1. LaSc3Ta4O16 in P21: ML-r2SCAN shifted to the HSE06 gap direct absorption onset at α = 1 μm⁻¹ 5.5 eV
2. K3ThCl7 in Cm: ML-r2SCAN shifted to the HSE06 gap + SOC direct absorption onset at α = 1 μm⁻¹ 5.9 eV
3. LiSr2TcO6 in I4/m: ML-r2SCAN shifted to the HSE06 gap direct absorption onset at α = 1 μm⁻¹ 2.8 eV
4. Rb2PbGeCl6 in P1: ML-r2SCAN shifted to the HSE06 gap + SOC direct absorption onset at α = 1 μm⁻¹ 1.9 eV